Estimates, from a fitted model

# ML-estimated energy gap [eV]; ML-estimated enthalpy of formation [eV atom⁻¹]; ML-estimated volume per atom V₀ [Å³/atom]; ML-estimated polycrystalline Young's modulus [GPa]
Tl₆Cu₄SO₁₂, 1.7 -0.99 16.06 42.7
KNdCdSe₃, 2.4 -1.53 29.4 41.4
Co₀.₀₅Ce₀.₉₅BrO, 3.1 -3.21 21.1 78
TiP₁.₉₈V₀.₀₂O₇, 3.3 -2.72 13.30 140
LaCuTe₀.₃Si₀.₇O, 1.1 -1.84 17.87 121
Rb3Sb2Cl9, 2.8 -1.54 31.8 19.4
Li3B5Te2O13, 4.5 -2.21 10.85 76
B₀.₀₄O₂Sn₀.₉₆ (P4₂/mnm, No. 136), 3.9 -2.01 11.70 261